ML-r2SCAN+rVV10 predicts that C9H16O5Si2 [C2/c] has a bulk modulus of 12.4 GPa.
an ML model of the study of a defect (r2SCAN+rVV10, against HSE06's band edges) predicts that oxygen replacing arsenic (O_As) in As2 Se3 [P21/c] (remark: further charges may be stable) has a defect formation energy for a midgap Fermi level, minimized over the allowed atomic chemical potentials of 1.37 eV.
ML-r2SCAN predicts that intermetallic Co15Pt5Cu3Ga [P-3m1] has a bulk modulus of 207 GPa.
ML-r2SCAN predicts that crystalline Nb3AlN4 on amorphous HfO2 (remark: a learned potential made the glass; this method failed a lab check) has an effective work function of 4.03 eV.
ML-r2SCAN gives a dilute Zr solute in Ru [P63/mmc] an enthalpy of dissolution of the solute from its elemental form of -0.27 eV.
ML-HSE06 gives the (100) surface of Al(OH)2Br·2H2O [C2/c] (from the bulk band edges) an E_vac − E_VBM of 7.29 eV.
ML-r2SCAN with HSE06 band edges gives a missing mercury atom (v_Hg) in silver mercury tin sulfide (Ag2HgSnS4) [I-4] (in the growth that favours it most) (remark: further charges may be stable) a defect formation energy with E_F halfway between the VBM and CBM of 1.55 eV.
ML-r2SCAN+rVV10 gives Ge26Sb30Se44 glass (remark: a learned potential made the glass) a dens. of 5.16 g/cc.
ML-r2SCAN+rVV10 gives amorphous In44Hf42Zn10Cr4 oxide (remark: a learned potential made the glass) a formation energy per atom (E_form) of -2.70 eV/atom.
ML-r2SCAN, quasi-harmonic to first order predicts that Hf6BAs2 [R-3m] has a r²SCAN orientation-averaged coefficient of linear thermal expansion at 300 K of 7.5 ppm/K.
ML-r2SCAN+rVV10 with HSE06 band edges gives sodium bromide (110) on titanium dioxide (110) (P42/mnm), fit 2 a VBO (film relative to the substrate) of 0.63 eV.
ML-r2SCAN+rVV10 with HSE06 band edges predicts that cubic zirconia(110) on BaMg2As2(0001), fit 2 has a VBO (film relative to the substrate) of -3.27 eV.